Ga2H6 [P21/c] was studied in ML-r2SCAN+rVV10, where its effective mass (holes) equals 1.34 m_e.
H$_{10}$N$_6$SSb$_{10}$ [C2/c, monoclinic] was studied in ML-r2SCAN+rVV10, where its effective mass (holes) equals 1.57 m_e.
HoKP$_2$S$_6$ [P2$_1$/c, monoclinic] was studied in ML-r²SCAN, where its effective mass (holes) equals 2.98 m_e.
B$_6$CLi [Amm2, orthorhombic] was studied in ML-r2SCAN+rVV10, where its effective mass (holes) equals 0.55 m_e.
Within ML-r²SCAN, Au$_8$NpO$_6$ (gold neptunium oxide) [R-3, rhombohedral] is found to have an effective mass (holes) of 2.24 m_e.
Within ML-r2SCAN+rVV10, averaged at 300 K, Ga$_2$O$_7$Si$_2$ [C2/c, monoclinic] is found to have an average effective mass of holes of 4.9 m_e.
Within ML-r²SCAN, FGd$_4$Ge$_4$Na$_5$O$_{16}$ [I-4, tetragonal] is found to have an effective mass (holes) of 12.9 m_e.
Within ML-r²SCAN, AgGeTe$_3$Y [R3m, rhombohedral] is found to have an effective mass (holes) of 0.53 m_e.